Estimates for ideal, clean interfaces

formula & functional & remark & result \\
\hline
Ce(001)/ReB2(10−10) interface & ML-predicted r2SCAN+rVV10 & this method has passed no lab check, and failed one on pairs that react & interface separation energy 4.09 J m-2 \\
Fm-3m ZrN(100) on Cmcm Pd3Te2(110) & ML-predicted r2SCAN+rVV10 & - & work of separation per unit area 1.88 J m-2 \\
cubic Mo3Si(100)/tetragonal BaTe2(112) interface & ML-predicted r2SCAN+rVV10 & this method failed a lab check: work of separation & work of separation per unit area 1.96 J m-2 \\
C2/c Y2GeO5(20-1) on P-1 Te3SeO8(001) & ML-predicted r2SCAN+rVV10 & - & work of separation per unit area 0.72 J m-2 \\
Pu2C3-type Y2C3(110)/tetragonal TaRu(110) interface & ML-predicted r2SCAN+rVV10 & - & work of separation per unit area 2.79 J m-2 \\
R32 Ni3S2(01-12) on Pnnm InS(100) & ML-predicted r2SCAN+rVV10 & this method failed a lab check: work of separation & work of separation per unit area 0.9 J m-2 \\
tetragonal CuAl2(110)/tetragonal Hf3Si2(100) interface & ML-predicted r2SCAN+rVV10 & - & work of separation per unit area 3.38 J m-2 \\
hexagonal MnBi(10-10)/cubic Sc3InN(100) interface & ML-predicted r2SCAN+rVV10 & - & work of separation per unit area 1.52 J m-2 \\
body-centered cubic Nb(111)/B2 PrHg(111) interface & ML-predicted r2SCAN+rVV10 & - & work of separation per unit area 2.62 J m-2 \\
Pm-3m ErMg(110) on Fm-3m Ag(111) & ML-predicted r2SCAN+rVV10 & - & work of separation per unit area 2.3 J m-2 \\
trigonal Ni2In3(01-11)/zinc-blende BN(110) interface & ML-predicted r2SCAN+rVV10 & this method failed a lab check: work of separation & work of separation per unit area 0.72 J m-2 \\
cubic HoTl(100)/cementite-type Cr3C(011) interface & ML-predicted r2SCAN+rVV10 & - & work of separation per unit area 3.83 J m-2 \\
cubic RbH(110)/cubic CdSe(110) interface & ML-predicted r2SCAN+rVV10 & - & work of separation per unit area 1.07 J m-2 \\
AgMg(110)/LaAlO3(10−14) interface & ML-predicted r2SCAN+rVV10 & this method failed a lab check: a work of adhesion's change between two substrates & interface separation energy 1.34 J m-2 \\
hexagonal WN(10-10)/hexagonal AlB2(10-11) interface & ML-predicted r2SCAN+rVV10 & - & work of separation per unit area 2.18 J m-2 \\
Pnnm NiSb2(010) on P63mc Ru7B3(10-10) & ML-predicted r2SCAN+rVV10 & - & work of separation per unit area 2.54 J m-2 \\
B2 ThTe(110)/B1 LiF(100) interface & ML-predicted r2SCAN+rVV10 & this method failed a lab check: work of separation & work of separation per unit area 0.58 J m-2 \\
Sr(001)/NaCl(001) interface & ML-predicted r2SCAN+rVV10 & this method failed a lab check: a work of adhesion's change between two substrates & interface separation energy 0.2 J m-2 \\
Ca(111) on TiAl-ended Ti3AlN(111) (antiperovskite structure) & ML-predicted r2SCAN+rVV10 & this method has passed no lab check, and failed one on pairs that react & interface separation energy 2.05 J m-2 \\
cubic LaZn(110)/tetragonal NiSi3P4(102) interface & ML-predicted r2SCAN+rVV10 & this method failed a lab check: work of separation & work of separation per unit area 2.28 J m-2 \\
Pm-3m Pd3Sn(111) on Pm-3m SrTiO3(110) & ML-predicted r2SCAN+rVV10 & this method failed a lab check: work of separation & work of separation per unit area 0.88 J m-2 \\
hexagonal Pt2Si3(0001)/orthorhombic CaSO4(001) interface & ML-predicted r2SCAN+rVV10 & this method failed a lab check: work of separation & work of separation per unit area 0.53 J m-2 \\
cubic YZn(110)/orthorhombic LaLuO3(100) interface & ML-predicted r2SCAN+rVV10 & this method failed a lab check: work of separation & work of separation per unit area 1.56 J m-2 \\
P63mc CdSe(0001)B on R-3m Bi2Te2S(0001) & ML-predicted r2SCAN+rVV10 & - & work of separation per unit area 0.41 J m-2 \\